Neural-network predictions for materials that may not exist (not calculations).

[ML-RPBE] ScB2C [P42/mbc], (001) slab: adsorption energy of H by RPBE = -0.87 eV